# Estimates from a network trained on simulations for possibly hypothetical materials (not calculations)

Task: estimate the ML-r²SCAN result for Ag3Mo on amorphous SiO2 (remark: a learned potential made the glass).
Answer: unrelaxed work of separation 0.20 J m-2

Task: estimate the ML-r²SCAN result for the alumina/crystalline Mo₃ZrN₄ interface (remark: a learned potential made the glass).
Answer: unrelaxed work of separation 1.65 J m-2

Task: estimate the ML-r²SCAN result for the zirconia/crystalline HfWC₂ interface (remark: a learned potential made the glass).
Answer: unrelaxed work of separation 2.20 J m-2

Task: estimate the ML-r²SCAN result for largely disordered Hf3Ba on amorphous Al2O3 (remark: a learned potential made the glass).
Answer: unrelaxed work of separation 3.64 J m-2

Task: estimate the ML-r²SCAN result for the alumina/crystalline HfW interface (remark: a learned potential made the glass).
Answer: unrelaxed work of separation 3.88 J m-2

Q: What does ML-r²SCAN give for the silica/crystalline NbAlC₂ interface (remark: a learned potential made the glass)?
A: The unrelaxed work of separation is 1.64 J m-2.

Task: estimate the ML-r²SCAN result for the hafnium oxide/W₃Cr interface (remark: a learned potential made the glass).
Answer: unrelaxed work of separation 2.97 J m-2

Q: What does ML-r²SCAN give for the zirconia/Tc₃Zr interface (remark: a learned potential made the glass)?
A: The unrelaxed work of separation is 3.40 J m-2.

Task: estimate the ML-r²SCAN result for the hafnium oxide/crystalline HfAlN₂ interface, interfacial oxygen 7 nm⁻² (remark: a learned potential made the glass).
Answer: unrelaxed work of separation 5.36 J m-2

Q: What does ML-r²SCAN give for the silica/Ni₃Pd interface (remark: a learned potential made the glass)?
A: The unrelaxed work of separation is 0.64 J m-2.

Q: What does ML-r²SCAN give for the zirconia/crystalline TcTi interface (remark: a learned potential made the glass)?
A: The unrelaxed work of separation is 3.90 J m-2.

Task: estimate the ML-r²SCAN result for the alumina/OsZr interface, interfacial oxygen 4.5 nm⁻² (remark: a learned potential made the glass).
Answer: unrelaxed work of separation 3.09 J m-2